A fitted model's guesses for materials that may not exist (not simulated directly):

With ML-r2SCAN+rVV10 and r2SCAN, we obtain for In3P31Sr36 (Cmc21, orthorhombic) an Eb (hole polaron) of 51 meV. Calculations on BaOPY (R-3m, rhombohedral) with ML-DFT-r2SCAN yield an Eb (hole polaron) of 78 meV. With ML-DFT-r2SCAN, we obtain for BaHg2O6Se (P-1, triclinic) an Eb (hole polaron) of 208 meV. With ML-DFT-r2SCAN, we obtain for C2N3Rb (P21/c, monoclinic) an Eb (hole polaron) of 253 meV. With ML-r2SCAN+rVV10 and r2SCAN, we obtain for Ba10CaSe25 (R-3) an Eb (hole polaron) of 48 meV. With ML-DFT-r2SCAN, we obtain for OTeTl (Cmce, orthorhombic) an Eb (hole polaron) of 30 meV. With ML-DFT-r2SCAN, we obtain for barium aluminate (P21/c, monoclinic) an Eb (hole polaron) of 420 meV. With ML-DFT-r2SCAN, we obtain for strontium nitride hydride (Fd-3m, cubic) an Eb (hole polaron) of 362 meV.